# A fitted model's guesses for materials that may not exist

ML-r2SCAN+rVV10 with HSE06 band edges gives Pnma yttrium orthoaluminate (110) on top of Fm-3m germanium telluride (111) a barrier height for electrons going from GeTe to YAlO3 of 2.92 eV.

ML-r2SCAN predicts that TlCu2NbS4 (thallium copper niobium sulfide) (Ama2) has a longitudinal piezoelectric e constant maximised over direction of 0.53 C m⁻².

ML-r2SCAN gives YCrGa2 (Fm-3m) a Fermi-level spin polarization magnitude of 27.5 %.

ML-r2SCAN+rVV10 gives HgNi3Te4 (mercury nickel telluride) (C2) a ρ of 8.07 g/cm³.